TiSn3O8 [Immm, no. 71], Ti-site Fe (FeTi)
functional: ML-DD-RSH-CAM
remark: further charges may be stable
transition level above valence band (+1/0): 0.71 eV

Fe-langasite Ba3Fe3SbSi2O14
functional: ML-HSE06, on the structure from r²SCAN+U
electronic permittivity: 3.40

Mn22Sb16As4W5 [I4/m], W migration by the interstitial mechanism, path: the easiest
functional: ML-r²SCAN on a learned potential's paths
migration barrier: 1.11 eV

PdGa5 on SiGe(110)
functional: ML-r²SCAN with HSE06 band edges
remark: this method failed a lab check
electron barrier: 0.89 eV

CaCrF5 [P21/c, no. 14]
functional: ML-r²SCAN+U
formation energy: -3.55 eV per atom

palladium monotelluride (PdTe) [P63/mmc, no. 194]
functional: ML-r²SCAN, quasi-harmonic to first order
mean linear thermal expansion at 300 K by r2SCAN: 14.9 10⁻⁶/K

Hg0.625Cd0.375Te/MgSe0.3125Te0.6875 on CdTe(110)
functional: ML-HSE06 with spin–orbit coupling
remark: this method failed a lab check
hole barrier from the first layer into the second: 0.98 eV

RbNaCr6O10 [C2/m, no. 12]
functional: ML-DFT (r2SCAN)
hole mass: 11.8 m_e